Within ML-DFT (r2SCAN), Sc₅Ni₂ in P6̄2m is found to have an ω_p of 1.91 eV.

Within ML-r2SCAN+rVV10, from the Fermi surface, HfSe in P-6m2 is found to have a ⟨ħω_p⟩ of 1.03 eV.

Within ML-DFT (r2SCAN), Mo₃Sn₂C in P4₁32 is found to have an ω_p of 2.32 eV.

Ca₃Ni₂In₃ in C2/m was studied in ML-DFT (r2SCAN), where its ω_p equals 4.09 eV.

HfTiPd₃Rh₃ in P1 was studied in ML-r2SCAN, from the Fermi surface, where its ⟨ħω_p⟩ equals 3.50 eV.

Within ML-r2SCAN+rVV10, from the Fermi surface, AsTeSe₃ in P2₁/m is found to have a ⟨ħω_p⟩ of 2.23 eV.

Within ML-DFT (r2SCAN), Cr₂CoIr in I4/mmm is found to have an ω_p of 4.39 eV.

Within ML-DFT (r2SCAN), La₄IrPd in P4̄m2 is found to have an ω_p of 2.39 eV.

Within ML-DFT (r2SCAN), Al₁₄PtSn in P6̄m2 is found to have an ω_p of 6.89 eV.

Within ML-r2SCAN+rVV10, Sr₄Cd₃Bi₁₁ in P6̄2m is found to have an ω_p of 3.25 eV.

Ta₅Ni₃ in P6₃/mcm was studied in ML-DFT (r2SCAN), where its ω_p equals 2.75 eV.

Within ML-DFT (r2SCAN), Mn₃Al₄Si₉Ni₂ in P6̄m2 is found to have an ω_p of 2.90 eV.